Predictions of a model fitted to DFT for possibly hypothetical materials

Ca$_{2}$Rh in No. 62 / ML-r2SCAN+rVV10 / predicted band gap 0.00 eV
Hf$_{2}$TiO$_{3}$ in No. 216 / ML-r2SCAN+U / predicted band gap 0.00 eV
CaTa$_{2}$Zn$_{7}$Se$_{4}$O$_{9}$ in No. 79 / ML-r2SCAN meta-GGA / predicted band gap 2.14 eV
ordered CaYSn$_{0.5}$Ge$_{0.5}$Ir in No. 2 / ML-r2SCAN meta-GGA / predicted band gap 0.00 eV
Cs$_{2}$BeSe$_{2}$ in No. 10 / ML-r2SCAN+rVV10 / predicted band gap 2.91 eV
Na$_{2}$MnScSe$_{4}$ in No. 10 / ML-r2SCAN meta-GGA / predicted band gap 0.00 eV
Rh$_{3}$Os$_{2}$Ga$_{2}$ in No. 71 / ML-r2SCAN meta-GGA / predicted band gap 0.00 eV
LaGd$_{3}$O$_{4}$Br$_{4}$ in No. 38 / ML-r2SCAN+rVV10 / predicted band gap 4.06 eV
BaY$_{3}$Bi$_{3}$S$_{10}$ in No. 115 / ML-r2SCAN+rVV10 / predicted band gap 1.04 eV
NaBa$_{4}$Sb$_{3}$O$_{12}$ in No. 14 / ML-r2SCAN meta-GGA / predicted band gap 3.22 eV
Tm$_{2}$HfN$_{3}$ in No. 113 / ML-r2SCAN meta-GGA (remark: 4f levels left out) / predicted band gap 0.00 eV
Ca$_{2}$Cu$_{3}$Si$_{4}$Ge$_{9}$ in No. 123 / ML-r2SCAN+rVV10 / predicted band gap 0.00 eV